compound & space group & system & functional & valence band maximum below the vacuum level [eV] \\
\hline
C$_{14}$H$_{14}$ClNO$_{5}$ & P2$_{1}$ & (001) surface plane & ML-DFT-r2SCAN & 5.76 \\
Rb4Hf2MnAs2O15 & Cm & (101) surface & ML-DFT-r2SCAN & 4.79 \\
ordered Ga$_{0.25}$Al$_{0.75}$P & I-42m & (102) surface plane & ML-DFT-r2SCAN & 5.90 \\
HfNa$_{2}$O$_{3}$ & P2$_{1}$ & (001) surface plane & ML-r²SCAN+rVV10 & 4.20 \\
KBaPO4 & P21/m & (001) surface & ML-DFT-r2SCAN & 4.53 \\
MgNa$_{2}$Cl$_{4}$ & Pbam & (121) surface plane & ML-DFT-r2SCAN & 7.31 \\
CuPO$_{3}$F·2H$_{2}$O & P2$_{1}$/c & (001) surface plane & ML-r²SCAN+U & 7.15 \\
AlNaK$_{2}$As$_{2}$ & Cmce & (010) surface plane & ML-r²SCAN+rVV10 & 1.99 \\